Machine-learning estimates, not calculations

ML-predicted HSE06 run on monoclinic ZrO2, nitrogen-oxygen pair (N(i)–O(i)) finished: pairing energy (N(i)^{•} + O(i)^{×} → (N(i)–O(i))^{•}, > 0 is attractive) = 0.99 eV
surrogate HSE06 run on zinc-blende SiGe, arsenic-sulfur pair (AsGe–SSi), ordered alloy structure finished: pairing energy (p-type limit, E_F = E_v, > 0 is attractive) = -0.43 eV
ML-predicted HSE06 run on diamond cubic Si (Fd-3m), N on Si's site next to interstitial Mn (remark: shallow levels aren't counted) finished: transition level ε(+/0) measured from the VBM = 0.54 eV
ML-predicted HSE06 run on zinc-blende InP (F-43m), vacancy of In next to interstitial O (remark: shallow levels aren't counted) finished: acceptor ionization energy (0/-) = 0.7 eV
estimated HSE06 run on InGaZnO4 (P2/m), Hf on Ga's site next to W on In's site, an ordered alloy finished: pairing energy (Hf(Ga)^{•} + W(In)^{•••} → (Hf(Ga)–W(In))^{••••}, > 0 is attractive) = -0.62 eV
ML-estimated r²SCAN run on garnet Y3Al5O12, migration of the selenium interstitial, 6+ charge state finished: migration barrier = 2.05 eV
ML-HSE06 run on rutile TiO2, copper-indium pair (CuTi–InTi) (remark: shallow levels aren't counted) finished: transition level ε(0/-) measured down from the CBM = 2.86 eV
ML-HSE06 run on alpha-Al2O3, strontium-cobalt pair (Sr(Al)–Co(i)) (remark: shallow levels aren't counted) finished: acceptor ionization energy (0/-) = 7.03 eV
ML-predicted r²SCAN run on bixbyite In2O3, tellurium–vacancy pair moving on the oxygen sublattice, neutral charge state finished: migration barrier = 2.97 eV
surrogate HSE06 run on HfSiO4 (I41/amd), aluminum-carbon pair (AlHf–CHf) (remark: shallow levels aren't counted) finished: transition level ε(-/3-) measured from the VBM = 5.03 eV
surrogate HSE06 run on monoclinic HfO2 (P21/c), Sn on Hf's site next to interstitial H finished: pairing energy (Sn(Hf)′′ + H(i)′ → (Sn(Hf)–H(i))′′′, > 0 is attractive) = -0.14 eV
ML-predicted HSE06 run on wurtzite GaN (P63mc), vacancy-gallium pair (v(N)–Ga(i)) (remark: shallow levels aren't counted) finished: acceptor ionization energy (0/-) = 3.17 eV
ML-estimated HSE06 run on cubic Y2O3 (Ia-3), Ge on Y's site next to interstitial Mn (remark: shallow levels aren't counted) finished: transition level ε(2-/3-) measured from the VBM = 5.39 eV
estimated HSE06 run on rhombohedral LaAlO3, migration of the iron interstitial, 3+ charge state finished: migration barrier = 2.1 eV
ML-estimated HSE06 run on α-quartz GeO2, vacancy-iron pair (v(Ge)–Fe(i)) finished: pairing energy (v(Ge)^{×} + Fe(i)^{••} → (v(Ge)–Fe(i))^{••}, > 0 is attractive) = 2.33 eV
ML-HSE06 run on HfZrO4 (Pc), iron-lutetium pair (FeHf–LuZr), ordered alloy structure finished: pairing energy (Fe(Hf)′′′′ + Lu(Zr)′ → (Fe(Hf)–Lu(Zr))′′′′′, > 0 is attractive) = -0.38 eV
surrogate HSE06 run on orthorhombic Si2N2O, migration of the yttrium interstitial, 1+ charge state finished: migration barrier = 1.02 eV
surrogate HSE06 run on diamond-cubic Ge, carbon-oxygen pair (C(i)–O(i)) finished: pairing energy (C(i)^{•} + O(i)^{×} → (C(i)–O(i))^{•}, > 0 is attractive) = 1.19 eV
estimated HSE06 run on 4H-SiC (P63mc), As on C's site next to Cl on C's site (remark: shallow levels aren't counted) finished: transition level ε(4+/3+) measured from the VBM = 1.32 eV
estimated HSE06 run on GaP (F-43m), Na migration by the interstitial mechanism, zinc-blende, charge +1 finished: migration barrier = 1.04 eV
surrogate r²SCAN run on TiC (Fm-3m), Pt migration by the vacancy mechanism, rock-salt, on C's site, paired with a vacancy of C finished: migration barrier = 4.92 eV
surrogate r²SCAN run on tetragonal SrTiO3, migration of the niobium interstitial, 5+ charge state finished: migration barrier = 3.14 eV
ML-HSE06 run on wurtzite AlN, tantalum-vacancy pair (TaAl–VN) finished: pairing energy (Ta(Al)^{••} + v(N)^{••} → (Ta(Al)–v(N))^{••••}, > 0 is attractive) = -1.6 eV
ML-estimated r²SCAN run on zinc-blende ZnS, nitrogen–vacancy pair moving on the sulfur sublattice, 1- charge state finished: migration barrier = 2.61 eV